Estimates, from a fitted model

# ML-estimated band gap [electron volts]; ML-estimated total thermal conductivity [W/(cm K)]; ML-estimated melting point T_m [kelvin]
Cu1.9Ag0.1ZnSnSe4: 1.00, 0.0279, 1100
SrYCrO4: 3.09, 0.0321, 2400
K0.85Na0.15EuGeS4: 1.73, 0.0133, 1100
beryllium zinc bromide Be0.6Zn0.4Br2: 5.80, 0.0136, 580
Eu2CoGe2S6O: 2.01, 0.0136, 1300
Ge3Sb3.94Ta0.06O12: 4.03, 0.0274, 1200
Mo0.94B0.06Se2: 1.47, 0.212, 1500
InP0.96Sb0.04: 1.25, 0.228, 1200
ordered Na0.5Li0.5ZnInSe3: 2.45, 0.0165, 1100
Rb0.04Cs0.96YHgSe3: 2.51, 0.0058, 1300
Sm4SiO8: 5.52, 0.0189, 2300
sodium rubidium manganese oxide Na1.25Rb0.75Mn3O7: 1.36, 0.0315, 1500
BaB2CdO5: 3.96, 0.0244, 1400
Rb2BiP2S7: 2.07, 0.0066, 870
thallium indium aluminum telluride TlIn0.94Al0.06Te2.04: 0.80, 0.00405, 1000
OsClS: 1.23, 0.104, 1100
Na2TeW2O10 (P-1): 3.42, 0.0244, 1200
In2Se2.07Te0.93: 1.57, 0.0108, 1100
Yb0.4Lu0.6VO4: 3.62, 0.0480, 2100
Na2Cd(SiSe3)2: 2.69, 0.0083, 920
NaCl0.5F0.5 (Fm-3m): 8.76, 0.060, 1100
titanium tin oxide Ti0.8Sn0.2O2: 3.13, 0.057, 1800
BiGa3(DyO3)4: 3.63, 0.0199, 1800
K6Gd2EuGe6Se19: 1.94, 0.0071, 1000
Ba3.96Sr0.04As2Br3: 1.56, 0.0086, 1400
RbAsPbS4: 2.01, 0.0074, 780
sodium tin oxide Na2Sn2O5 (Pna2_1): 3.74, 0.0443, 1600
HfAg2Se3: 1.04, 0.00409, 1200
barium silver chromium oxide BaAg3Cr4O12: 1.20, 0.0135, 1200
MnAg2GeSe4: 1.53, 0.00490, 1000
Cu3As0.27Sb0.73S4 (I-42m): 0.97, 0.0269, 920
Sr5Al3Ga3Se11O9: 2.44, 0.0140, 1200